tetragonal AgTcO4(001) covered by cubic ScPt3(110) was studied in ML-r2SCAN+rVV10 with HSE06 band edges (remark: this method failed a lab check), where its electron barrier equals 0.21 eV.
monoclinic Ba2Bi2O5(10-1) covered by α-Co2Si(001) was studied in ML-r2SCAN+rVV10 with HSE06 band edges (remark: this method failed a lab check), where its electron barrier equals 0.61 eV.
tetragonal Pb2ZrTiO6(110) [perovskite (100)] covered by inverse perovskite Ti3AlN(100) was studied in ML-r2SCAN+rVV10 with HSE06 band edges (remark: this method failed a lab check), where its electron barrier equals 0.51 eV.
Within ML-r2SCAN+rVV10 with HSE06 band edges, tetragonal CdSnAs2(110) covered by cubic TiN(100) (remark: this method failed a lab check) is found to have an electron barrier of -0.20 eV.
Within ML-r2SCAN+rVV10 with HSE06 band edges, cubic SrO(100) covered by B1 HoAs(100) (remark: this method failed a lab check; 4f levels left out) is found to have an electron barrier of 1.75 eV.
monoclinic La2SiO5(010) covered by TiSi2(001) [Cmcm] was studied in ML-r2SCAN+rVV10 with HSE06 band edges (remark: this method failed a lab check), where its electron barrier equals 2.25 eV.
hexagonal AlN(0001)B covered by monoclinic Nb2Se(001), coincidence cell 3 was studied in ML-r2SCAN+rVV10 with HSE06 band edges (remark: this method failed a lab check), where its electron barrier equals 2.61 eV.
I4/mmm WSi2(110) on Cmc21 Bi2GeO5(110) was studied in ML-r2SCAN+rVV10 with HSE06 band edges (remark: this method failed a lab check), where its electron barrier equals 0.73 eV.
Within ML-r2SCAN+rVV10 with HSE06 band edges, trigonal Se(10-10) covered by Mn5Si3-type Y5Si3(0001) (remark: this method failed a lab check) is found to have an electron barrier of 1.07 eV.
Within ML-r2SCAN+rVV10 with HSE06 band edges, Ca3NbSe4(100) [P-43m] covered by hexagonal TaB2(0001) (remark: this method failed a lab check) is found to have an electron barrier of 0.74 eV.
Cmcm ZrSi2(010) on P-3m1 BaMg2As2(0001) was studied in ML-r2SCAN+rVV10 with HSE06 band edges (remark: this method failed a lab check), where its electron barrier equals 0.37 eV.
tetragonal AgAlSe2(101) covered by hexagonal Ti2AlC(0001) was studied in ML-r2SCAN+rVV10 with HSE06 band edges (remark: this method failed a lab check), where its electron barrier equals 0.50 eV.